# Approximate values from a learned model for possibly hypothetical materials (not calculations)

Calculations on a neutral In monovacancy (V_In) in Pd2InRe (space group P2_1/c, monoclinic) (under indium-rich conditions) with ML-r²SCAN yield an E_form of 2.0 eV.
Calculations on Al vacancy in AlVO4 (space group Cmcm) (in the growth that favours it most) with ML-r2SCAN with HSE06 band edges (remark: further charges may be stable) yield an energy of defect formation with the Fermi level at the gap centre of 4.1 eV.
With ML-r²SCAN, we obtain for RbRuO4 (space group I4_1/a, tetragonal) a B0 of 21 GPa.
With ML-r²SCAN, we obtain for the Mn3Ir/Al2O3 interface (remark: a learned potential made the glass; this method failed a lab check) a Φm,eff of 4.5 eV.
With ML-r2SCAN with HSE06's shift, we obtain for a-Si0.75B0.16Zn0.09O1.83 (remark: a learned potential made the glass; this method failed a lab check) a predicted optical band gap (Tauc) of 6.4 eV.
With ML-r²SCAN, we obtain for a (010) slab of AgYbMo2O8 (space group P2/c, monoclinic) an E_vac − E_VBM of 6.7 eV.
With ML-r2SCAN+rVV10 with HSE06 band edges, we obtain for F-43m BP(110) on F-43m SiGe(110) a ΔEv (film relative to the substrate) of -0.4 eV.
Calculations on Pm-3m HoHg(110) deposited on P2_1/m HfS3(001) with ML-r2SCAN+rVV10 with HSE06 band edges (remark: this method failed a lab check; 4f levels left out) yield an electron barrier height of 0.0 eV.
With an ML model of a dielectric-dependent hybrid + SOC, we obtain for β-Al1.5Ga0.5O3/β-AlGaO3 on β-In0.5Ga1.5O3(−201) (remark: this method failed a lab check) a ΔEc (second layer relative to the first layer) of -0.3 eV.
With ML-r2SCAN with HSE06 band edges, we obtain for a ZrAs contact on O-terminated diamond(100) (remark: this method failed a lab check) an electron barrier height of 3.2 eV.
With ML-r²SCAN, we obtain for BaTi2Sb2 (space group I4/mmm) a B0 of 49 GPa.
Calculations on β-AlIn0.5Ga0.5O3/β-(Al0.375Ga0.625)2O3, coherently strained to (−201)-oriented β-Ga2O3 with an ML model of a dielectric-dependent hybrid + SOC (remark: this method failed a lab check) yield a ΔEv (first layer relative to the second layer) of 0.3 eV.
With ML-r²SCAN, we obtain for a TiSi contact on diamond(111) an interface energy of 2.9 J/m^2.
With ML-HSE06, we obtain for C7H5NO5Sr (space group P-1, triclinic) an electronic dielectric constant of 2.8.
With ML-r2SCAN+rVV10, we obtain for Pd(111) on ZrC(110) (rock salt structure) (remark: this method failed a lab check) an ideal work of separation of 4.4 J/m^2.
With ML-r2SCAN with hybrid band edges, we obtain for a 4H-SiC channel with a Hf0.7Sc0.3O1.85 dielectric (remark: a learned potential made the glass; this method failed a lab check) an electron injection barrier of 0.8 eV.
Calculations on Be4H7Cl (space group Pmn2_1, orthorhombic) with ML-r2SCAN+rVV10 yield a hole effective mass of 3.1 m0.
Calculations on Mn6GaFe19N8 (space group Pnnm, orthorhombic) with ML-r²SCAN yield a shear modulus μ of 87 GPa.
With an ML model of a dielectric-dependent hybrid + SOC, we obtain for La0.5Y0.5Al0.5Sc0.5O3/CaSnO3 on PbSnO3(001) (remark: this method failed a lab check) a ΔEv (first layer relative to the second layer) of 0.7 eV.
Calculations on ML GeS supported on Os(10-10) with ML-r2SCAN+rVV10 yield a Wad (unrelaxed) of 3.5 J/m^2.
Calculations on TiAl(101) on top of bixbyite-structured Sc2O3(110) with ML-r2SCAN+rVV10 with HSE06 band edges yield an electron barrier height of 1.4 eV.
Calculations on a (001) slab of Y3Sb (space group Imma, orthorhombic) with ML-RPBE yield a work function of 3.0 eV.
Calculations on Ti(0001) on LiF(110) (rock salt structure) with ML-r2SCAN+rVV10 with HSE06 band edges yield an electron barrier height of 4.5 eV.
With ML-r²SCAN, we obtain for Cu2HgSiTeS3 (space group Cm, monoclinic) an electronic dielectric constant of 10.
Calculations on Hf2SnO6 (space group P2_1/c, monoclinic) with ML-r2SCAN+rVV10 yield a B0 of 185 GPa.
Calculations on a (001) slab of Hf2Nb2Rh (space group I4/mmm, tetragonal) with ML-r²SCAN yield a work function of 4.0 eV.
With ML-r²SCAN, we obtain for the HfSi/SiO2 interface (remark: a learned potential made the glass) a W_sep (unrelaxed) of 1.4 J/m^2.
Calculations on Pd6CuSe2 (space group Fmmm, orthorhombic) with ML-PBEsol + SOC yield a bulk resistivity at room temperature of 43 μΩ-cm.
Calculations on a (010) slab of BaCu3O4 (space group Cmmm, orthorhombic) with ML-r²SCAN yield a specific surface energy of 0.7 J/m^2.
With ML-r²SCAN, we obtain for Ba2Pd(PO4)2 (space group C2/m, monoclinic) an effective mass of electrons of 2.6 m0.
Calculations on Sr2GaO3Cl (space group P4/nmm, tetragonal) with ML-r2SCAN+rVV10 yield a predicted band-gap energy of 3.2 eV.
Calculations on a-Zn0.75W0.14Ge0.11O1.39 with ML-r2SCAN with HSE06's shift (remark: a learned potential made the glass; this method failed a lab check) yield a predicted optical band gap (Tauc) of 3.4 eV.